# Properties predicted by machine learning for known or invented materials

When an a-Ti0.6Sn0.4O2/InGaAs2 gate stack is calculated with ML-r2SCAN with hybrid band edges (remark: a learned potential made the glass; this method failed a lab check), the electron injection barrier is 1.29 eV.
We ran ML-r²SCAN on SrAl2O4 (Fd-3m) and found that its electronic part of the relative permittivity (εel) is 3.22.
We ran ML-r2SCAN with hybrid band edges on amorphous Lu2Ti2O7 on InP (remark: a learned potential made the glass; this method failed a lab check) and found that its electron injection barrier is 1.84 eV.
We ran ML-HSE06 on a (11-20) slab of BrNbSe (#160) (from the bulk band edges) and found that its VBM depth below vacuum is 5.28 eV.
When the aluminum antimonide–In0.125Al0.125Ga0.75Sb heterointerface, (001) orientation, at the in-plane lattice constant of InAs is calculated with ML-HSE06 + SOC (remark: this method failed a lab check), the valence band discontinuity ΔEv (positive if higher in AlSb) is -0.44 eV.
When ScNiGa2 on Ga2AsSb(001) is calculated with ML-r²SCAN, the interfacial energy per unit area (γ_int) is 0.57 J/m².
When glassy Hf18Al14.5Nb2.8O64.7 is calculated with ML-r²SCAN (remark: a learned potential made the glass), the low-frequency dielectric constant is 15.5.
We ran ML-r²SCAN on amorphous Ni50Si50 oxide (remark: a learned potential made the glass) and found that its low-frequency dielectric constant is 6.68.